Learned estimates of DFT results for known or invented materials (not simulated directly):

Within ML-r2SCAN, Mo1 Pt1 Te2 (P6_3/mmc) is found to have a R_min at the reflectivity dip of 40.0 %.
Cu8 Mn15 O26 (Cm) was studied in ML-r2SCAN, where its elastic tensor component C33 equals 235 GPa.